{"compound": "Sc2Au3Cu6", "space_group": "P-62m", "method": "ML-r2SCAN", "sound velocity v_T (shear mode) [km/s]": 1.70}
{"compound": "Ba3LaPd4", "space_group": "P21/m", "method": "ML-r2SCAN", "sound velocity v_T (shear mode) [km/s]": 1.46}
{"compound": "La2Zr9Co8W3", "space_group": "C2/m", "method": "ML-r2SCAN", "sound velocity v_T (shear mode) [km/s]": 2.25}
{"compound": "SrThNi2Ge4", "space_group": "Amm2", "method": "ML-r2SCAN", "sound velocity v_T (shear mode) [km/s]": 2.59}
{"compound": "Ti4Si3Ge", "space_group": "P222", "method": "ML-r2SCAN", "sound velocity v_T (shear mode) [km/s]": 4.54}
{"compound": "CaRhPdIn", "space_group": "C2/m", "method": "ML-r2SCAN", "sound velocity v_T (shear mode) [km/s]": 2.10}
{"compound": "BaZr3Co8", "space_group": "R3m", "method": "ML-r2SCAN", "sound velocity v_T (shear mode) [km/s]": 2.11}
{"compound": "ZrNi6Si4", "space_group": "P-6m2", "method": "ML-r2SCAN", "sound velocity v_T (shear mode) [km/s]": 3.48}
{"compound": "YNiF6", "space_group": "P-1", "method": "ML-r2SCAN", "sound velocity v_T (shear mode) [km/s]": 2.41}
{"compound": "Pb4Te7", "space_group": "P-42m", "method": "ML-r²SCAN+rVV10", "sound velocity v_T (shear mode) [km/s]": 1.30}
{"compound": "SrPtWO6", "space_group": "P312", "method": "ML-r2SCAN", "sound velocity v_T (shear mode) [km/s]": 2.37}
{"compound": "ZrC2", "space_group": "I41/amd", "method": "ML-r2SCAN", "sound velocity v_T (shear mode) [km/s]": 4.43}
{"compound": "ScZr3Co8", "space_group": "R3m", "method": "ML-r2SCAN", "sound velocity v_T (shear mode) [km/s]": 2.99}
{"compound": "Ba7Mg7ScCdAg8Bi16", "space_group": "Imm2", "method": "ML-r2SCAN", "sound velocity v_T (shear mode) [km/s]": 1.66}
{"compound": "Ag3ScBr6", "space_group": "P21/c", "method": "ML-r²SCAN+rVV10", "sound velocity v_T (shear mode) [km/s]": 1.190}
{"compound": "Ba8Bi5As", "space_group": "Cmm2", "method": "ML-r²SCAN+rVV10", "sound velocity v_T (shear mode) [km/s]": 1.46}